Neural-network predictions for materials that may not exist (not first-principles results):

Calculations on triclinic As4I2Sc14Sr (space group P-1) with ML-r²SCAN+U yield a highest LO phonon frequency at Γ of 294 cm^-1. With ML-r²SCAN+U+rVV10, we obtain for orthorhombic thallium calcium bromide (space group Imma) a highest LO phonon frequency at Γ of 252 cm^-1. With ML-r²SCAN+rVV10, we obtain for trigonal CaF5Sc (space group P3112) a highest LO phonon frequency at Γ of 623 cm^-1. Calculations on rhombohedral Ca3MnO6Sr (space group R-3c) with ML-r²SCAN+U yield a highest LO phonon frequency at Γ of 637 cm^-1. With ML-r2SCAN, we obtain for orthorhombic cesium tetrafluoroberyllate (space group Pnma) a highest LO phonon frequency at Γ of 867 cm^-1. Calculations on triclinic Bi4MoO12W (space group P-1) with ML-r2SCAN yield a highest LO phonon frequency at Γ of 944 cm^-1. Calculations on cubic S8Sn3Sr2 (space group Fm-3c) with ML-r²SCAN+rVV10 yield a highest LO phonon frequency at Γ of 346 cm^-1. With ML-r2SCAN, we obtain for cubic As4GeNa8 (space group Fd-3m) a highest LO phonon frequency at Γ of 245 cm^-1.